formula	symmetry	functional	result
cubic Al6Ca4O12Te	I-43m, no. 217	ML-HSE06	high-frequency dielectric constant 2.80
BaSr7Mg8O16	R-3m	ML-HSE06	high-frequency dielectric constant 3.26
K2YScO4	R-3m	ML-r²SCAN	ε∞ (r2SCAN) 3.53
cubic Tl2SnF6 (thallium tin fluoride)	Fm-3m, no. 225	ML-HSE06	high-frequency dielectric constant 2.62
rhombohedral FrO8S2Tl	R-3, no. 148	ML-HSE06	high-frequency dielectric constant 2.70
monoclinic B7H14C7O4	P21, no. 4	ML-HSE06	high-frequency dielectric constant 2.62
tetragonal Hf4ThSn3O16 (hafnium thorium tin oxide)	P-4, no. 81	ML-r²SCAN	high-frequency dielectric constant 4.57
tetragonal AgFOSr	P4/nmm, no. 129	ML-r²SCAN	high-frequency dielectric constant 3.87